Calculated results with some random noise added

With approximate HSE06, we obtain for a nearest-neighbor pair of a vacancy on the O site and Al substituting for Si in ZrSiO4 (space group I41/amd) a -1/-2 charge-state transition energy above the VBM of 6.45 eV.
Calculations on C on O's site next to W on Hf's site in monoclinic HfO2 (space group P21/c) with approximate HSE06 (remark: some electrons of C_O–W_Hf(-4) may be the host's own; C_O–W_Hf can rearrange into a lower defect) yield a -3/-4 thermodynamic level (from VBM) of 5.38 eV.
Calculations on the Mg_Sc-H_i complex in cubic Sc2O3 (space group Ia-3) with approximate HSE06 yield a position of the +1/0 level above the VBM of 0.38 eV.
Calculations on the nearest-neighbour configuration of Al on the Hf sublattice and Si occupying one Hf site in HfZrO4 (space group Pc) (an ordered alloy) with approximate HSE06 (remark: the host may rearrange around Al_Hf–Si_Hf(+1)) yield a transition level above valence band (+1/0) of 0.74 eV.
Calculations on a single O interstitial and the S_O substitutional defect side by side in β-Ga2O3 with approximate HSE06 (remark: S_O–O_i(+2) has rearranged away from the named sites) yield a ε(+2/0) referenced to the valence band edge of 2.49 eV.
With approximate HSE06, we obtain for S at a site normally held by N and a vacancy on the Ga sublattice on neighbouring sites in wurtzite GaN (remark: S_N–v_Ga can rearrange into a lower defect) a +1/0 thermodynamic level (from VBM) of 1.15 eV.
Calculations on the C_O-Mg_In pair in bixbyite In2O3 with approximate HSE06 (remark: C_O–Mg_In(+5) may not be converged; C_O–Mg_In(+3) has rearranged away from the named sites) yield a +5/+3 level, VBM-referenced of 2.49 eV.
Calculations on C at a site normally held by Si next to F at an interstitial site in α-quartz SiO2 (space group P3221) with approximate HSE06 (remark: C_Si–F_i(+1) can rearrange into a lower defect; C_Si–F_i(0) can rearrange into a lower defect; C_Si–F_i can rearrange into a lower defect) yield a location of ε(+1/0) above the valence band edge of 2.09 eV.